Provenance: each value below was estimated by a machine-learned model emulating the named method, and none was calculated or measured. Some random noise has been added.

For a Cl–Cl defect pair (Cl_i–Cl_i) in zircon-type ZrSiO4, the association energy (> 0 is attractive) for neutral pair from neutral constituents expected from estimated DFT-HSE06 is about 1.82 eV.
For a system consisting of the (Fe_Ge–F_O) defect complex in tetragonal germanium oxide, the estimated DFT-HSE06 pairing energy (neutral defects, energy cost of separating the pair) is about 3.9 eV.
The estimated DFT-HSE06 complex binding energy (positive = bound) for neutral pair from neutral constituents for a pair made of Sn-site Hf and Sn-site Ta in tetragonal tin monoxide is 0.27 eV.
As for substitutional Mo on the B site adjacent to substitutional Na on the B site in cubic BAs, the binding energy (positive if they attract) (between neutral defects) with estimated DFT-HSE06 comes out at about 0.5 eV.
